Estimates for ideal, clean interfaces

[surrogate r2SCAN+rVV10] SrZnF4 (101) (I41/a) covered by KI (110) (Fm-3m): W_sep = 0.54 J m-2
[surrogate r2SCAN+rVV10] Ge4As2Te7 (0001) (R-3m) covered by Cu (100) (Fm-3m) (remark: this method failed a lab check: work of separation): W_sep = 1.28 J m-2
[surrogate r2SCAN+rVV10] Ga3PO7 (11-20) (R3m) covered by Na2S (111) (Fm-3m): W_sep = 1.3 J m-2
[surrogate r2SCAN+rVV10] Fm-3m InTe(100) on P42/mnm CoGa3(001): W_sep = 1.41 J m-2
[surrogate r2SCAN+rVV10] InS (101) (Pnnm) covered by LaMg2 (111) (Fd-3m) (remark: this method failed a lab check: work of separation): W_sep = 2.31 J m-2
[surrogate r2SCAN+rVV10] Ga2Se3 (010) (Cc) covered by TiH2 (112) (I4/mmm) (remark: this method failed a lab check: work of separation): W_sep = 1.28 J m-2
[surrogate r2SCAN+rVV10] Cs2SnCl6 (111) (Fm-3m) covered by TaSe3 (10-1) (P21/m) (remark: this method failed a lab check: work of separation): W_sep = 0.21 J m-2
[surrogate r2SCAN+rVV10] Fm-3m Co2FeAl(100) on P63/mmc MoS2(0001) (remark: this method failed a lab check: work of separation): W_sep = 2 J m-2
[surrogate r2SCAN+rVV10] CuZn(110) on W2B(101) (CuAl2 structure) (remark: this method has passed no lab check, and failed one on pairs that react): W_sep = 3.7 J m-2
[surrogate r2SCAN+rVV10] BaAgP (10-10) (P63/mmc) covered by PrMg (100) (Pm-3m) (remark: this method failed a lab check: work of separation): W_sep = 1.35 J m-2
[surrogate r2SCAN+rVV10] Nb2AlC (0001) (P63/mmc) covered by Ni3N (0001) (P6322): W_sep = 5.53 J m-2
[surrogate r2SCAN+rVV10] Fm-3m Pt(110) on C2/m BiSe2(10-1) (remark: this method failed a lab check: work of separation): W_sep = 2.58 J m-2
[surrogate r2SCAN+rVV10] Zr2Se (110) (Pnnm) covered by Th (110) (Fm-3m): W_sep = 2.47 J m-2
[surrogate r2SCAN+rVV10] Pnma PtSi(100) on P-6m2 TaN(10-10): W_sep = 1.89 J m-2
[surrogate r2SCAN+rVV10] Er2O2Se (0001) (P-3m1) covered by ZrSi2 (001) (Cmcm) (remark: this method failed a lab check: work of separation): W_sep = 1.45 J m-2
[surrogate r2SCAN+rVV10] Pm-3m YPd3(100) on F-43m GaAs(110) (remark: this method failed a lab check: work of separation): W_sep = 2.23 J m-2
[surrogate r2SCAN+rVV10] P63/mmc Tc(0001) on R-3m RbLuSe2(10-14) (remark: this method failed a lab check: work of separation): W_sep = 1.2 J m-2
[surrogate r2SCAN+rVV10] R-3m LiPb(11-20) on P-31c Ti6O(0001): W_sep = 2.25 J m-2
[surrogate r2SCAN+rVV10] MgPdF6 (0001) (R-3) covered by FeSe2 (001) (Pnnm): W_sep = 1.46 J m-2
[surrogate r2SCAN+rVV10] P63/mmc Nb2AlC(0001) on P63/mmc AuSn(10-10): W_sep = 3.06 J m-2
[surrogate r2SCAN+rVV10] Fm-3m NiSi2(110) on I-42d CuInS2(110) (remark: this method failed a lab check: work of separation): W_sep = 1.31 J m-2
[surrogate r2SCAN+rVV10] I-42d CuInSe2(110) on Pa-3 PtP2(110): W_sep = 1.52 J m-2
[surrogate r2SCAN+rVV10] V3S (110) (I-42m) covered by Ta2Se (001) (P4/nmm): W_sep = 1.27 J m-2
[surrogate r2SCAN+rVV10] CuAu(101) on SrHfO3(001) (orthorhombic perovskite structure) (remark: this method failed a lab check: a work of adhesion's change between two substrates): W_sep = 1.05 J m-2